Estimated by a model fitted to DFT

Crystal & Functional & Interfacial work of separation [J/m^2] \\
\hline
cubic Mg2Ge(110)/trigonal Tm2O2S(0001) & ML-estimated r2SCAN+rVV10 & 1.19 \\